# ML estimates for known or invented materials

Compound  Space group  Functional  Magnetization [T]
orthorhombic AlMnTe<sub>2</sub>  Pmmn  ML-r2SCAN+rVV10  0.000
Tc8NiPd  P-1  ML-DFT-r2SCAN  0.023